Estimates for ideal, clean interfaces

{"formula": "P6/mmm YB₂(112̄0)/Fm3̄m PrH₂(111) interface", "xc": "ML-estimated r2SCAN+rVV10", "work of separation (WoS) [J m-2]": 1.6}
{"formula": "P2₁3 CoSi(100)/Fm3̄m LaTe(100) interface", "xc": "ML-estimated r2SCAN+rVV10", "work of separation (WoS) [J m-2]": 2.22}
{"formula": "P4̄m2 InGaP₂(112) [zincblende (110)]/Ia3̄ La₂O₃(110) interface", "xc": "ML-estimated r2SCAN+rVV10", "work of separation (WoS) [J m-2]": 1.43}
{"formula": "Fd3̄m NdMg₂(111)/Pnnm OsP₂(001) interface", "xc": "ML-estimated r2SCAN+rVV10", "remark": "this method failed a lab check: work of separation", "work of separation (WoS) [J m-2]": 3.41}
{"formula": "Pm3̄m LaPb₃(100)/P3̄m1 Zr₅Te₆(112̄0) interface", "xc": "ML-estimated r2SCAN+rVV10", "work of separation (WoS) [J m-2]": 1.55}
{"formula": "Ag(111)/PbF₂(111)", "xc": "ML-estimated r2SCAN+rVV10", "remark": "this method failed a lab check: a work of adhesion's change between two substrates", "interfacial cleavage energy [J m-2]": 0.57}
{"formula": "Fm-3m Cu(111) on Pmmn Cu3Al(001)", "xc": "ML-estimated r2SCAN+rVV10", "work of separation (WoS) [J m-2]": 3.38}
{"formula": "Fm3̄m Ir(110)/Cmcm HfSi₂(010) interface", "xc": "ML-estimated r2SCAN+rVV10", "work of separation (WoS) [J m-2]": 6.32}
{"formula": "Fm3̄m Ni(111)/P2₁/c Co₂Al₉(101) interface", "xc": "ML-estimated r2SCAN+rVV10", "work of separation (WoS) [J m-2]": 3.79}
{"formula": "P2₁3 PtAl(111)/R3̄m RbDyO₂(0001) interface", "xc": "ML-estimated r2SCAN+rVV10", "remark": "this method failed a lab check: work of separation", "work of separation (WoS) [J m-2]": 0.63}
{"formula": "Cmcm Nb₂B₃(111)/I4/mmm WSi₂(110) interface", "xc": "ML-estimated r2SCAN+rVV10", "work of separation (WoS) [J m-2]": 3.59}
{"formula": "I4₁/amd TbPO₄(100)/R3̄m RbDyO₂(0001) interface", "xc": "ML-estimated r2SCAN+rVV10", "work of separation (WoS) [J m-2]": 0.45}
{"formula": "Fdd2 Y₃Ge₅(001)/P4₂/mnm V₈N(100) interface", "xc": "ML-estimated r2SCAN+rVV10", "work of separation (WoS) [J m-2]": 3.65}
{"formula": "I4̄ Cu₂ZnSnSe₄(100)/P6₃/mmc CuScO₂(112̄2) interface", "xc": "ML-estimated r2SCAN+rVV10", "work of separation (WoS) [J m-2]": 1.35}
{"formula": "P6/mmm NdGa₂(101̄2)/Fd3̄m LaPt₂(100) interface", "xc": "ML-estimated r2SCAN+rVV10", "work of separation (WoS) [J m-2]": 2.7}
{"formula": "Fm-3m Cs2PtCl6(110) on Fm-3m K2PtCl6(110)", "xc": "ML-estimated r2SCAN+rVV10", "work of separation (WoS) [J m-2]": 0.3}